Estimates only: a machine-learned model predicted what each named method would give, and no value below is a calculation or measurement. Some random noise has been added.

The relaxed separation energy per unit area that ML-r²SCAN+rVV10 assigns to the interface between Ga(010) and TiO2(110) (rutile structure) containing 10.5 sulfur atoms per square nanometre (remark: this method failed a lab check: a work of adhesion's change between two substrates) is about 0.6 J m⁻².
Applied to a substitutional germanium atom in the interfacial region of RhSi/Si(001) (remark: an idealized interface), ML-r2SCAN meta-GGA gives the solute segregation energy (energy with the dopant at its preferred interface site less that with it in the semiconductor) as -0.06 eV.
The ML-r2SCAN meta-GGA number for the separation energy per unit area (after relaxation, impurity kept on the side that minimizes the energy) of the Bi(0001)/Pd2Si(0001) (Fe2P structure) junction incorporating fluorine at an areal density of 11.8 nm^-2 (remark: not checked against measurements) is 0.0 J m⁻².
When a substitutional aluminum atom at the buried interface of La3In (relaxed from COD 1538828)-covered SiGe(110) (remark: an idealized interface) is treated with ML-r2SCAN meta-GGA, the segregation energy (negative when the best interface site is more stable than a site inside the semiconductor) is -0.8 eV.
The predicted association energy (isolated defects minus complex) for neutral defects for the complex formed by the Ru interstitial and Se incorporated on the O sublattice in sinoite (disilicon dinitride oxide), using ML-HSE06 hybrid DFT, is 0.32 eV.
The ML-r2SCAN meta-GGA functional places the work of separation (relaxed, with the impurity staying on whichever surface gives the lower energy) for a layer of Re(0001) on a substrate of MgO(110) (rock salt structure) with 1.0e15 carbon atoms per square centimetre sandwiched between them (remark: not checked against measurements) at 2.2 J m⁻².
Result for ZrSi2 on Ge(110) with hydrogen at an interstitial site at the interface (remark: an idealized interface), ML-r2SCAN meta-GGA level, segregation energy (dopant energy at the best interface site minus that inside the semiconductor): -1.3 eV.
The ML-HSE06 hybrid DFT data give the binding energy of the added interstitial for a cluster of two Si substituted next to a vacancy in Ge after capturing an interstitial sodium atom (remark: all defects neutral) as 1.6 eV.
Applied to a film of Pt(111) on Al2O3(0001) (corundum structure) with an amount of boron equivalent to 0.62 ML at the interface (remark: this method failed a lab check: a work of adhesion's change between two substrates), ML-r²SCAN+rVV10 gives the relaxed work of adhesion as about 1.72 J m⁻².
For the defect in diamond cubic Si (Fd3̄m, no. 227) made by adding hafnium at an interstitial site to the vacancy-dopant cluster ZnV (remark: all defects neutral), the ML-HSE06 hybrid DFT stepwise interstitial binding energy is 3.40 eV.
Based on ML-HSE06 hybrid DFT, the binding energy Eb (neutral defects, energy released on pairing) for the (Cu_Ge–W_Si) defect complex in zincblende Si0.5Ge0.5 (F-43m, #216, ordered alloy structure) is estimated at about 1.19 eV.
If ML-HSE06 hybrid DFT is used for the defect in diamond cubic Si (Fd-3m, No. 227) made by adding scandium at an interstitial site to a cluster of two B substituted next to a vacancy, the resulting attachment energy (one extra neutral interstitial joining a neutral cluster, positive if bound) is 4.4 eV.
Result for a film of Sb(0001) on Hf-terminated HfB2(0001) (aluminium diboride structure) with an amount of carbon equivalent to 0.71 ML at the interface (remark: not checked against measurements), ML-r2SCAN meta-GGA level, work of adhesion (energy per area to part the interface into relaxed surfaces, leaving the impurity where the energy is lower): about 1.4 J m⁻².
Evaluating the relaxed separation work (lower of the values for leaving the impurity on the film or on the substrate) for an overlayer of Sb(0001) on Ta2O5(100) (B-type pentoxide structure) with sulfur at 1.57 monolayer coverage at the buried interface (remark: not checked against measurements) with ML-r2SCAN meta-GGA gives about 0.1 J m⁻².
The table lists the ML-HSE06 hybrid DFT binding energy of the complex (neutral defects, > 0 is attractive) for the strontium-ruthenium pair (Sr(In)–Ru(i)) in CuAu-I ordered InGaAs2 (P-4m2, #115, an ordered alloy) as 1.4 eV.
In this work, the dopant segregation energy (positive if the dopant prefers the semiconductor interior to every interface site) for nitrogen substituting for Si at the junction of Ag (fcc) and SiGe(001) (remark: an idealized interface) at the ML-r2SCAN meta-GGA level is -1.6 eV.
Here the dopant segregation energy (best interface site relative to the semiconductor interior, negative if the interface is preferred) for a substitutional selenium atom at the interface of Pt3Sn on Si(001) (remark: an idealized interface) is given by ML-r2SCAN meta-GGA as -1.59 eV.
